Rough figures, taken from calculations and perturbed at random

A carbon atom occupying a nitrogen lattice site neighboring a zinc atom occupying a gallium lattice site in wurtzite GaN was studied in approximate HSE06 hybrid DFT, where its pair binding energy for neutral defects (> 0 is attractive) equals 0.63 eV.
Niobium-vacancy-assisted migration of niobium-site tungsten in Nb (Im-3m, No. 229) (bcc) was studied in approximate r2SCAN meta-GGA, where its E_mig for 3D diffusion equals 1.38 eV.
Within approximate HSE06 hybrid DFT, a calcium atom occupying an aluminum lattice site neighboring a nitrogen atom occupying an oxygen lattice site in α-Al2O3 (R-3c, No. 167) (remark: the host may rearrange around Ca_Al–N_O(+2)) is found to have a pair binding energy for (Ca(Al)-N(O))^•• formed from Ca(Al)^× + N(O)^•• (> 0 is attractive) of 3.18 eV.
A carbon atom occupying a boron lattice site neighboring a carbon atom occupying a nitrogen lattice site in h-BN was studied in approximate HSE06 hybrid DFT, where its pair binding energy for (C(B)-C(N))′ formed from C(B)^× + C(N)′ (> 0 is attractive) equals 1.29 eV.
Within approximate HSE06 hybrid DFT, a nitrogen atom occupying an oxygen lattice site neighboring an indium-site vacancy in InGaZnO4 (P2/m, No. 10) (modeled as an ordered alloy) is found to have a charge-state transition level (0/3-) referenced to the VBM of 3.13 eV.
A carbon atom occupying an oxygen lattice site neighboring a hydrogen interstitial in c-In2O3 was studied in approximate HSE06 hybrid DFT (remark: C_O–H_i(+7) may not be converged; C_O(+6) may not be converged), where its pair binding energy for Fermi level at the host's own trapped hole's level (> 0 is attractive) equals -1.8 eV.
A silicon atom occupying a hafnium lattice site neighboring a native oxygen interstitial in HfO2 (Pca2_1, No. 29) was studied in approximate HSE06 hybrid DFT, where its pair binding energy for (Si(Hf)-O(i))^• formed from Si(Hf)^• + O(i)^× (> 0 is attractive) equals 1.42 eV.
An aluminum atom occupying a gallium lattice site neighboring an oxygen-site vacancy in β-Ga2O3 (C2/m, No. 12) was studied in approximate HSE06 hybrid DFT, where its pair binding energy for neutral defects (> 0 is attractive) equals -0.1 eV.
Within approximate HSE06 hybrid DFT, antisite arsenic on the gallium sublattice neighboring antisite gallium on the arsenic sublattice in zinc-blende GaAs is found to have a pair binding energy for neutral defects (> 0 is attractive) of 2.87 eV.
Antisite silicon on the hafnium sublattice neighboring a titanium atom occupying a hafnium lattice site in hafnon (HfSiO4) was studied in approximate HSE06 hybrid DFT, where its charge-state transition level (2-/3-) referenced to the VBM equals 6.3 eV.
Within approximate HSE06 hybrid DFT, an aluminum atom occupying a silicon lattice site neighboring an aluminum atom occupying a silicon lattice site in α-quartz SiO2 (P3_221, No. 154) is found to have a charge-state transition level (+/0) referenced to the VBM of 0.6 eV.
Within approximate HSE06 hybrid DFT, Al on Ti's site next to interstitial H in tetragonal SrTiO3 (I4/mcm) (remark: sensitive to the host's soft mode; the perfect host can distort, which the reference lacks) is found to have a pair binding energy for Fermi level in the middle of the gap (> 0 is attractive) of 0.24 eV.
Within approximate HSE06 hybrid DFT, interstitial vanadium diffusion in SnO (P4/nmm, No. 129) (tetragonal, +3 charge state) (remark: The search reached its limit of time before it had tried every likely hop, so a lower path is likelier than usual; r2SCAN's barrier changed by +0.93 eV from the smaller supercell to the larger, so it may not be converged in the cell's size; The lowest form's or the saddle's largest moves, in the smaller cell and then in HSE06, add up to over 0.8 Å, so HSE06's value is less sure) is found to have an energy barrier for migration within the (0 0 1) plane of 1.18 eV.
Within approximate HSE06 hybrid DFT, Al on Si's site next to interstitial C in diamond cubic Si (Fd-3m) (remark: Al_Si–C_i can rearrange into a lower defect) is found to have a pair binding energy for (Al(Si)-C(i))′ formed from Al(Si)′ + C(i)^× (> 0 is attractive) of 0.44 eV.
A phosphorus atom occupying a silicon lattice site neighboring antisite silicon on the nitrogen sublattice in β-Si3N4 was studied in approximate HSE06 hybrid DFT (remark: P_Si–Si_N(+2) can rearrange into a lower defect; the host may rearrange around P_Si–Si_N(+2); P_Si–Si_N can rearrange into a lower defect), where its pair binding energy for (P(Si)-Si(N))^•• formed from P(Si)^• + Si(N)^• (> 0 is attractive) equals 0.57 eV.
Within approximate HSE06 hybrid DFT, carbon-vacancy-assisted migration of carbon-site boron in SiC (F-43m, No. 216) (3C, +1 charge state) is found to have an E_mig for 3D diffusion of 5.28 eV.
Pt(i) migration in BeO (P6_3mc, No. 186) (wurtzite, +2 charge state) was studied in approximate r2SCAN meta-GGA, where its E_mig for 3D diffusion equals 1.31 eV.
A niobium atom occupying a zirconium lattice site neighboring a native oxygen interstitial in m-ZrO2 was studied in approximate HSE06 hybrid DFT (remark: Nb_Zr–O_i(-3) is lower with its parts further apart; the host may rearrange around Nb_Zr–O_i(-3)), where its charge-state transition level (2-/3-) referenced to the VBM equals 4.81 eV.
A substitutional magnesium atom neighboring a hydrogen interstitial in C (Fd-3m, No. 227) was studied in approximate HSE06 hybrid DFT, where its pair binding energy for neutral defects (> 0 is attractive) equals 3.65 eV.
A carbon atom occupying an oxygen lattice site neighboring an yttrium atom occupying a hafnium lattice site in HfZrO4 (Pc, No. 7) (modeled as an ordered alloy) was studied in approximate HSE06 hybrid DFT, where its charge-state transition level (-/2-) referenced to the VBM equals 2.69 eV.
Within approximate HSE06 hybrid DFT, F on O's site next to N on O's site in α-quartz GeO2 (P3121) (remark: F_O–N_O(0) has rearranged away from the named sites; at or just beyond a band edge in HSE06) is found to have a charge-state transition level (0/2-) referenced to the VBM of 6.13 eV.
Within approximate HSE06 hybrid DFT, a boron atom occupying a magnesium lattice site neighboring a magnesium-site vacancy in rock-salt MgO is found to have a pair binding energy for neutral defects (> 0 is attractive) of 6.44 eV.
Ag on Zn's site next to a vacancy of Zn in zinc-blende ZnS (F-43m) was studied in approximate HSE06 hybrid DFT (remark: the host may rearrange around Ag_Zn–v_Zn(0); Ag_Zn–v_Zn can rearrange into a lower defect), where its pair binding energy for neutral defects (> 0 is attractive) equals 1.16 eV.
An aluminum atom occupying an yttrium lattice site neighboring a hafnium atom occupying an yttrium lattice site in cubic Y2O3 was studied in approximate HSE06 hybrid DFT, where its pair binding energy for Fermi level in the middle of the gap (> 0 is attractive) equals -0.11 eV.